Specification: ML-estimated direct gap of BTeI, 1.6 eV
Specification: ML-estimated direct gap of Ba3K2Te4, 2.9 eV